ML-DFT-r2SCAN gives Mg2InS (R3m) a shear modulus G of 19.6 GPa.

ML-DFT-r2SCAN predicts that trigonal In₃ScO₃ (P-3) has a shear modulus G of 24.6 GPa.

ML-DFT-r2SCAN predicts that hexagonal V₉Ta₆Cl₈O₃ (P-6m2) has a shear modulus G of 24.3 GPa.

ML-DFT-r2SCAN gives rhombohedral Rh₃NaSb₂ (R-3m) a shear modulus G of 50 GPa.

ML-r²SCAN+rVV10 gives monoclinic Sr₈GeI₁₂Cl₂ (C2/m) a shear modulus G of 8.5 GPa.

ML-DFT-r2SCAN predicts that rhombohedral ZnRh₄Y₃ (R-3m) has a shear modulus G of 40.6 GPa.

ML-r²SCAN+U gives rhombohedral Ni₂GdSbO₆ (R3) a shear modulus G of 73 GPa.

ML-r²SCAN+rVV10 gives orthorhombic Pt₄Sn₇ScK₃ (Imm2) a shear modulus G of 25.8 GPa.